These calculated values have been blurred a little, so none is exact.

Approximate DFT-HSE06 interfacial segregation energy (Ge bulk reference) for interstitial chlorine at the interface of GaAs grown on (001)-oriented germanium (1.55×10¹⁴ per cm²) (remark: another sort of site lies lower): about -0.16 eV.
For the interfacial segregation energy (Ge bulk reference) for B substituting for Ge or Si at the interface between Si₀.₅Ge₀.₅ and the Ge(001) substrate (1.55×10¹⁴ per cm²) (remark: the alloy is an ordered stand-in), the approximate DFT-HSE06 value is about 0.0 eV.
Result for iron sitting on aluminum or gallium sites where the Al₀.₂₅Ga₀.₇₅N layer meets the underlying GaN(0001) (2.85×10¹⁴ per cm²), approximate DFT-r2SCAN level, E_seg (relative to bulk Al₀.₂₅Ga₀.₇₅N): 0.01 eV.
In the case of selenium sitting on arsenic or phosphorus sites where the In₀.₅Ga₀.₅P layer meets the underlying GaAs(001) (1.56×10¹⁴ per cm²), the E_seg (relative to bulk In₀.₅Ga₀.₅P) from approximate DFT-r2SCAN is 0.04 eV.
System: substitutional B on Ge or Si sites at the Si₀.₇₅Ge₀.₂₅/Si(001) interface (1.69×10¹⁴ per cm²) (remark: the alloy is an ordered stand-in); functional: approximate DFT-r2SCAN; interfacial segregation energy (Si bulk reference): -0.15 eV.
As for O incorporated on the N sublattice at the AlN-on-GaN(0001) interface (2.85×10¹⁴ per cm²), the E_seg (relative to bulk GaN) with approximate DFT-HSE06 comes out at 0.1 eV.
As for interstitial H at the In₀.₂₅Ga₀.₇₅As/GaAs(001) interface (1.56×10¹⁴ per cm²), the E_seg (relative to bulk GaAs) with approximate DFT-HSE06 comes out at -0.07 eV.
The entry for interstitial lithium at the interface of Si₀.₅Ge₀.₅ grown on (110)-oriented silicon (0.6×10¹⁴ per cm²) (remark: the alloy is an ordered stand-in) records the approximate DFT-r2SCAN interfacial segregation energy (Si bulk reference) as about 0.00 eV.
The approximate DFT-r2SCAN functional places the E_seg (relative to bulk In₀.₅Ga₀.₅As) for Si in place of Ga or In at the interface of In0.5Ga0.5As on InP(001) (1.43×10¹⁴ per cm²) (remark: another sort of site lies lower) at about 0.0 eV.
With exchange and correlation described by approximate DFT-r2SCAN, the E_seg (relative to bulk AlN) for Sc in place of Al or Ga at the interface of AlN on GaN(0001) (2.85×10¹⁴ per cm²) is 0.0 eV.
If you need the E_seg (relative to bulk Al₀.₂₅Ga₀.₇₅As) for zinc sitting on aluminum or gallium sites where the Al₀.₂₅Ga₀.₇₅As layer meets the underlying GaAs(001) (1.56×10¹⁴ per cm²), approximate DFT-r2SCAN gives 0.06 eV.
